Estimated by a model fitted to DFT

Compound	Theory	Remark	Work of separation (WoS) [J/m²]
Nb₂GaC(0001) [P6₃/mmc]/Li₃As(0001) [P6₃/mmc] stack	estimated r2SCAN+rVV10	this method failed a lab check: work of separation	1.54
Cu(100) [Fm3̄m]/FeNi(001) [P4/mmm] stack	estimated r2SCAN+rVV10	-	4
Cmcm CaAg(010) on P63/mmc SrIn2P2(10-10)	estimated r2SCAN+rVV10	this method failed a lab check: work of separation	0.97
BaI₂(100) [Pnma]/HfO₂(010) [Pbca] stack	estimated r2SCAN+rVV10	-	1
Pd₃Sn(111) [Pm3̄m]/NbIr(100) [P4/mmm] stack	estimated r2SCAN+rVV10	-	3.63
PbSb₂O₆(101̄2) [P3̄1m]/SrBi₂Ta₂O₉(100) [Cmc2₁] stack	estimated r2SCAN+rVV10	-	1.36
CoSi(111) [P2₁3]/Ti₂InN(0001) [P6₃/mmc] stack	estimated r2SCAN+rVV10	-	5.13
Cmcm ZrTe5(010) on P-3m1 Nd2O3(0001)	estimated r2SCAN+rVV10	this method failed a lab check: work of separation	0.33
HfTe₂(0001) [P3̄m1]/Ac(111) [Fm3̄m] stack	estimated r2SCAN+rVV10	-	1.63
TmTl(110) [Pm3̄m]/Ag₂BaGeS₄(110) [I4̄2m] stack	estimated r2SCAN+rVV10	this method failed a lab check: work of separation	1.78
HfB₂(101̄1) [P6/mmm]/Co(101̄0) [P6₃/mmc] stack	estimated r2SCAN+rVV10	-	3.84
Pt₃Ge(101) [I4/mcm]/SrCaSi(001) [Pnma] stack	estimated r2SCAN+rVV10	this method failed a lab check: work of separation	2.68